ML estimates for materials that may not exist (not first-principles results)

Crystal; Symmetry; Case; Theory; Phonon frequency below which 50% of the heat is carried [1/cm]
ordered Na₀.₁₈₇₅Li₀.₈₁₂₅Cl; No. 111; at 300 K; ML-DFT-r2SCAN; 47.4
GeBiN₂Cl; No. 62; at 300 K; ML-DFT-r2SCAN; 46.2